Q: What does an ML model of a dielectric-dependent hybrid with spin–orbit coupling give for a β-AlGaO3/β-In0.5Al0.5GaO3 heterostructure on β-AlGaO3(001) (remark: this method failed a lab check)?
A: The hole barrier from the first layer into the second is -0.5 eV.